Estimates, from a fitted model

Each compound, then its ML-estimated refractive index
ordered AlI₀.₇₅Br₂.₂₅ 1.8
Pb₀.₅₉₁Cd₀.₂₇₇Sr₀.₀₃₃Ba₀.₀₉₉F₂ 1.7
Lu₀.₉₅Pr₀.₀₅VO₄ 2.0
Li0.95Na0.05Cl 1.6
KH₂GaCO₅ 1.6
LiNSSn 2.3
NaO₆Si₂Y 1.6
Ca₂Na₆O₁₅S₄Te 1.6
Pb₀.₄Cd₀.₆F₂ 1.6
Cs2Ga2Ni3Cl14 1.7
AlB₂.₉₈Bi₀.₀₂O₆ 1.7
CsLiGaP3S10 2.1
AgBi0.9Eu0.1SCl2 2.6
CrH₆K₃O₆ 1.6
Al₅La₃O₂₄Ta₃Tm₃ 2.0
Ba₇F₂O₁₂Si₃ 1.8